Properties predicted by machine learning for known or invented materials:

crystal; space group; system; theory; defect formation enthalpy ΔH_f [eV]
Dy₁₂Sr₂Zn₇; P6̄; V_Sr⁰ center, Sr-rich; ML-r²SCAN; 1.72
Ge₆Ru₇Sc₄; Im3̄m; V_Ge⁰ center, Ge-rich; ML-r²SCAN; 3.13